hexagonal CsFe6Ge8 (P6/mmm, No. 191); ML-DFT-r2SCAN; formation energy 0.06 eV per atom
tetragonal VCo5Ga4 (P4/mmm, No. 123); ML-DFT-r2SCAN; formation energy -0.18 eV per atom
Hf2Cr3Mn (C2/m); ML-DFT-PBEsol; formation energy -0.10 eV per atom
rhombohedral Mo3TiHf3N8 (R-3m, No. 166); ML-DFT-r2SCAN; formation energy -1.21 eV per atom
trigonal AgBe2CoO4 (P-3m1, No. 164); ML-r2SCAN+U; formation energy -1.94 eV per atom
trigonal InAl2Ge3 (P3m1, No. 156); ML-DFT-r2SCAN; formation energy 0.00 eV per atom
hexagonal La2Ta3Pa3O18 (P-6, No. 174); ML-DFT-r2SCAN; formation energy -3.60 eV per atom
hexagonal GeTeS3 (P6_3mc, No. 186); ML-r2SCAN+rVV10; formation energy -0.03 eV per atom